Estimated by a model fitted to DFT

wurtzite ZnO (space group P63mc), Mg substituting for Zn next to a Cl atom at an interstitial site; ML-HSE06; binding energy (positive if they attract) (Mg_Zn(0) + Cl_i(+1) → Mg_Zn–Cl_i(+1)): 0.13 eV
SiGe, ordered as zinc blende (the real alloy is random), substitutional Y on the Ge sublattice next to interstitial Be; ML-predicted HSE06 (remark: shallow levels aren't counted); position of the +1/-1 level above the VBM: 0.78 eV
WS2 (space group P63/mmc), Hf migration by the interstitial mechanism, bulk 2H, charge 0; ML-predicted r2SCAN; activation energy for migration: 1.6 eV
α-quartz GeO2, K on the Ge site next to Mo replacing a Ge atom; estimated HSE06; charge-conserving binding energy for K_Ge(-3) + Mo_Ge(+1) → K_Ge–Mo_Ge(-2): 2.22 eV
monoclinic ZrO2, Ba_Zr-Ca_Zr complex; surrogate HSE06; binding energy for E_F pinned at mid-gap: -0.45 eV
TaC (space group Fm-3m), Pt_C + V_C complex, rock-salt; ML-r2SCAN; migration energy: 4.12 eV
β-Ga2O3, single Cr interstitial directly beside one Ti atom in place of a host Ga atom; estimated HSE06 (remark: shallow levels aren't counted); +2/+1 level, VBM-referenced: 2.94 eV
zinc-blende AlAs, Ga_As substitution paired with an extra, interstitial hydrogen atom; surrogate HSE06 (remark: shallow levels aren't counted); transition level for +1/0 relative to the VBM: 0.44 eV
GaAs, Si_As–V_As complex, q = -2, zinc-blende; surrogate r2SCAN; migration barrier: 2.74 eV
sinoite (Si2N2O), Al on Si's site next to Ca on Si's site; estimated HSE06; pair binding energy for a Fermi level at the conduction band's bottom: -1.47 eV
sapphire (Al2O3), niobium replacing an aluminum atom paired with a V_Al vacancy; ML-estimated HSE06 (remark: shallow levels aren't counted); energy of the -1/-2 transition above the valence band top: 5.08 eV
hexagonal La2O3 (space group P-3m1), C on O's site next to Sb on La's site; estimated HSE06 (remark: shallow levels aren't counted); +6/+4 charge-state transition energy above the VBM: 2.34 eV
silicon, Mo on Si's site next to N on Si's site; ML-HSE06; complex binding energy with E_F at the conduction band's bottom: 1.64 eV
germanium, Sb on Ge's site next to interstitial Cu; ML-HSE06; equilibrium binding energy at the conduction band's bottom: -0.11 eV
zinc-blende InP, nearest-neighbour configuration of the Li_i defect and a vacancy left by a missing P atom; ML-predicted HSE06 (remark: shallow levels aren't counted); ε(+2/0) − E_V: 0.79 eV
baddeleyite-type HfO2, Br on O's site next to interstitial Fe; surrogate HSE06 (remark: shallow levels aren't counted); charge transition level (+4/+3) below the conduction band minimum: 4.13 eV
bulk 2H-MoS2, complex of the Si-on-Mo substitution and the Si-on-Mo substitution at nearest-neighbour separation; ML-estimated HSE06; energy released by the reaction Si_Mo(-1) + Si_Mo(0) → Si_Mo–Si_Mo(-1): 0.5 eV
LiTaO3, N(O) diffusing via V(O) in charge state +3, rhombohedral; surrogate r2SCAN; migration energy: 1.66 eV
YOF (space group R-3m), Ca migration by the interstitial mechanism, rhombohedral, charge +2; ML-HSE06; energy barrier for diffusion (excluding formation): 1.71 eV
rutile TiO2, Fe on Ti's site next to I on O's site; ML-predicted HSE06; binding energy, neutral complex from neutral partners: 2.79 eV
wurtzite GaN, complex of Cu substituting for Ga and a single C atom replacing N at nearest-neighbour separation; ML-estimated HSE06; binding energy (attraction positive) for C_N(+1) + Cu_Ga(0) + h⁺ → C_N–Cu_Ga(+2): 3.4 eV
SnO, C interstitial in charge state 0, tetragonal; surrogate HSE06; rate-limiting migration barrier: 1.3 eV
3C-GaP, Be on Ga's site next to Te on P's site; ML-predicted HSE06; binding energy of the complex formed via Be_Ga(-1) + Te_P(+1) → Be_Ga–Te_P(0): 0.7 eV
cubic BAs (space group F-43m), Mg on the B sublattice and the Be_B substitutional defect on neighbouring sites; ML-estimated HSE06; neutral complex dissociation energy: 0.18 eV